Surrogate-model predictions

According to ML-predicted r²SCAN+rVV10, AgCl(110) (Fm-3m) grown on BaMg2As2(0001) (P-3m1) has a work of separation per unit area of 1.25 J m-2.

According to ML-predicted r²SCAN+rVV10, ZrOS(100) (P2_13) grown on BaO(100) (Fm-3m) has a work of separation per unit area of 1.95 J m-2.

At the ML-predicted r²SCAN+rVV10 level, Bi(0001) bonded to GeO2(100) (rutile type) (remark: this method failed a lab check: a work of adhesion's change between two substrates) shows an interface separation energy of 0.34 J m-2.

At the ML-predicted r²SCAN+rVV10 level, Pt(001) bonded to C(111) (diamond type) (remark: this method failed its lab check) shows an interface separation energy of 2.27 J m-2.